Estimated by a model fitted to DFT

| crystal | space group | system | theory | remark | result |
|---|---|---|---|---|---|
| rhombohedral LaAlO3 | R-3c | Be at a site normally held by La next to B occupying one La site | surrogate HSE06 | shallow levels aren't counted | (+2/+1) level measured from the valence band maximum 0.46 eV |
| HfZrO4 | Pc | single Si atom replacing Zr as a nearest neighbour of the Al-on-Hf substitution, an ordered alloy | ML-predicted HSE06 | shallow levels aren't counted | 0/-1 charge-state transition energy above the VBM 1.13 eV |
| wurtzite AlN | P63mc | nearest-neighbour pair of one P atom in place of a host Al atom and the Ti-on-Al substitution | ML-HSE06 | - | association energy for P_Al(0) + Ti_Al(0) → P_Al–Ti_Al(0) 0.8 eV |
| α-quartz GeO2 | P3121 | In on Ge's site next to P on Ge's site | surrogate HSE06 | - | neutral complex dissociation energy 5.42 eV |
| Al2O3 | - | diffusing Au interstitials carrying total charge +3, corundum | ML-r2SCAN | - | activation energy for migration 2.8 eV |
| fluorite CaF2 | - | Al on Ca's site next to Be on Ca's site | ML-HSE06 | - | energy released by the reaction Al_Ca(-1) + Be_Ca(-2) → Al_Ca–Be_Ca(-3) 0.41 eV |
| rutile SnO2 | - | one Si atom in place of a host Sn atom as a nearest neighbour of substitutional Ti on the Sn site | ML-estimated HSE06 | - | pair binding energy (Si_Sn(+1) + Ti_Sn(0) → Si_Sn–Ti_Sn(+1)) 0.38 eV |
| 2H-MoS2 | P63/mmc | substitutional arsenic on the molybdenum sublattice paired with selenium substituting for sulfur | ML-estimated HSE06 | shallow levels aren't counted | transition level above valence band (0/-1) 0.26 eV |
| 4H-SiC | - | Bi on C's site next to Mg on Si's site | surrogate HSE06 | - | binding energy (attraction positive) for Bi_C(+1) + Mg_Si(-2) → Bi_C–Mg_Si(-1) 1.68 eV |
| silicon | - | oxygen interstitial complexed with the vanadium interstitial | surrogate HSE06 | shallow levels aren't counted | E_c − ε(0/+1) 0.04 eV |
| zircon, ZrSiO4 | - | one F atom in place of a host O atom and Lu substituting for Zr on neighbouring sites | ML-HSE06 | - | binding energy (positive if they attract) (F_O(-1) + Lu_Zr(-1) → F_O–Lu_Zr(-2)) -0.19 eV |
| beta-Si3N4 | P63/m | extra Mn atom between lattice sites and the P_N substitutional defect on neighbouring sites | ML-predicted HSE06 | - | fixed-charge binding energy for P_N(-1) + Mn_i(-1) → P_N–Mn_i(-2) 0.79 eV |
| monoclinic HfO2 | - | Zr substituting for Hf next to Br at a site normally held by O | ML-predicted HSE06 | shallow levels aren't counted | transition level above valence band (0/-1) 5.18 eV |
| diamond (C) | - | Cl_i interstitial paired with a H interstitial | ML-predicted HSE06 | - | binding energy associated with Cl_i(+1) + H_i(+1) → Cl_i–H_i(+2) 0.06 eV |
| InGaZnO4 | P2/m | Al on Ga's site next to P on O's site, an ordered alloy | ML-HSE06 | - | neutral complex dissociation energy -0.08 eV |
| orthorhombic Si2N2O | - | one Cl atom in place of a host N atom immediately neighbouring a vacant N site | ML-predicted HSE06 | - | pair binding energy at total charge -1 1.33 eV |
| zinc-blende GaAs | - | Mo_Ga-V_Ga complex | estimated HSE06 | - | neutral complex dissociation energy 1.52 eV |
| BN | F-43m | extra, interstitial F atom beside substitutional Ca on the B sublattice | ML-predicted HSE06 | shallow levels aren't counted | transition level below conduction band (+1/0) 5.21 eV |
| monoclinic ZrO2 | P21/c | substitutional Cl on the O site and As at a site normally held by Zr side by side | ML-estimated HSE06 | shallow levels aren't counted | transition level above valence band (+4/+2) 0.3 eV |
| bulk 2H-WSe2 | - | substitutional indium on the tungsten sublattice beside chlorine substituting for selenium | ML-HSE06 | - | binding energy (positive if they attract) (between neutral defects) 2.09 eV |
| zinc-blende InP | F-43m | nearest-neighbour configuration of a vacant In site and Fe at an interstitial site | ML-estimated HSE06 | - | complex binding energy with E_F at the conduction band's bottom 1.54 eV |
| ZnTe | F-43m | Au migration by the interstitial mechanism, zinc-blende, charge +1 | surrogate r2SCAN | - | energy barrier for diffusion (excluding formation) 0.38 eV |
| cuprite Cu2O | - | 1NN complex of Sn occupying one Cu site with an interstitial C atom | ML-predicted HSE06 | - | binding energy with pair and constituents neutral 1.44 eV |
| wurtzite GaN | - | C_N-Ni_i complex | ML-predicted HSE06 | - | binding energy (positive if they attract) (C_N(-1) + Ni_i(+2) → C_N–Ni_i(+1)) 1.8 eV |
| zinc-blende Si0.5Ge0.5 | - | pair made of a N dopant on a Ge site and interstitial vanadium, ordered alloy phase | surrogate HSE | - | complex binding energy for N_{Ge} (q = -1) + vanadium_{i} (q = +1) → (N_{Ge}–vanadium_{i}) (q = 0) (energy released on pairing) 1.8 eV |
| YF3 | Pnma | Pd_i^+2, orthorhombic | surrogate r2SCAN | - | kinetic barrier to long-range diffusion 1.68 eV |
| CuAu-I ordered InGaAs2 | P-4m2 | Sr on In's site next to a vacancy of Ga, an ordered alloy | ML-predicted HSE06 | - | binding energy (Fermi level at the conduction band's bottom) -0.14 eV |
| TiO2 | - | Co(i) [+2], rutile | estimated r2SCAN | - | long-range migration barrier 0.75 eV |
| Y2O3 | Ia-3 | Cl_O bound to a nearest-neighbour O vacancy with charge +1, bixbyite | ML-predicted r2SCAN | - | rate-limiting migration barrier 2.83 eV |
| bixbyite In2O3 | - | La substituting for In with one Ge atom in place of a host In atom as its nearest neighbour | ML-HSE06 | - | binding energy (positive if they attract) (Ge_In(+1) + La_In(0) → Ge_In–La_In(+1)) 0.2 eV |
| monoclinic Ga2O3 | - | La on Ga's site next to S on O's site | estimated HSE06 | - | binding energy (positive if they attract) (Fermi level at mid-gap) -0.24 eV |
| hexagonal La2O3 | P-3m1 | Al_La-C_O complex | estimated HSE06 | - | stabilization energy of the pair in Al_La(0) + C_O(0) → Al_La–C_O(0) 1 eV |